| compound | symmetry | system | functional | electron affinity [eV] |
|---|---|---|---|---|
| Cs4Na2Li9Sc3O12 | P2/c | (010) surface, from the bulk band edges | ML-hybrid DFT (HSE06) | -1.5 |
| (11-20)-oriented Zn2OS surface | P3m1 | from the bulk band edges | ML-hybrid DFT (HSE06) | 4.2 |
| MgCd2O3 (magnesium cadmium oxide) | Cc | (13-3) face, from the bulk band edges | ML-hybrid DFT (HSE06) | 4.5 |
| (001)-oriented orthorhombic perovskite YScO3 surface | - | from the bulk band edges | ML-DFT (r2SCAN) | 0.9 |
| RbK2AuO2 (rubidium potassium gold oxide) | Pnnm | (120) face, from the bulk band edges | ML-r2SCAN+U | 0.3 |
| (001)-oriented Au2CdSiTe4 surface | I-42m | from the bulk band edges | ML-hybrid DFT (HSE06) | 4.3 |
| Rb4CdBr6 (rubidium cadmium bromide) | R-3c | (01-12) face, from the bulk band edges | ML-r2SCAN+rVV10 | 2.0 |
| Ba2NBr | R-3m | (10-14) surface, from the bulk band edges | ML-hybrid DFT (HSE06) | 1.0 |
| (01-12)-oriented ordered In0.5Al0.5N surface | R-3m | from the bulk band edges | ML-hybrid DFT (HSE06) | 3.0 |
| Bi2MnWO6 | I4/m | (001) surface, from the bulk band edges | ML-r2SCAN+U | 2.8 |
| (112)-oriented BeCdGe2As4 surface | I-4 | from the bulk band edges | ML-DFT (r2SCAN) | 4.3 |
| Ag2HfBr6 | Fm-3m | (110) surface, from the bulk band edges | ML-r2SCAN+rVV10 | 4.1 |
| (21-1)-oriented Y2NbAgI3O13 surface | C2/c | from the bulk band edges | ML-DFT (r2SCAN) | 4.5 |
| (001)-oriented Mg5Zn4Cd2Te5S6 surface | Cm | from the bulk band edges | ML-hybrid DFT (HSE06) | 3.6 |
| (110)-oriented Ba4SbNSe surface | I4mm | from the bulk band edges | ML-hybrid DFT (HSE06) | 1.3 |
| FO(SO4) | P-1 | (001) face, from the bulk band edges | ML-hybrid DFT (HSE06) | 6.0 |
| CsRb7Na8Te4Se4 | Cm | (11-1) surface, from the bulk band edges | ML-hybrid DFT (HSE06) | 1.2 |
| Cd2MgTe2Se | Cmc21 | (110) surface, from the bulk band edges | ML-r2SCAN+rVV10 | 4.1 |
| CoFeCrO4 (cobalt iron chromium oxide) | Imma | (011) face, from the bulk band edges | ML-r2SCAN+U | 3.4 |
| (11-20)-oriented ordered Hg0.5Zn0.5Te surface | P3m1 | from the bulk band edges | ML-hybrid DFT (HSE06) | 4.5 |
| SrHfN2 (strontium hafnium nitride) | R-3m | (10-11) face, from the bulk band edges | ML-hybrid DFT (HSE06) | 1.4 |
| (30-1)-oriented MgZn2CdHg2Te6 surface | C2/m | from the bulk band edges | ML-r2SCAN+rVV10 | 4.5 |
| HgS (mercury sulfide) | P3221 | (10-10) face, from the bulk band edges | ML-r2SCAN+rVV10 | 4.4 |
| (10-10)-oriented CaCoOTe surface | P63mc | from the bulk band edges | ML-hybrid DFT (HSE06) | 3.1 |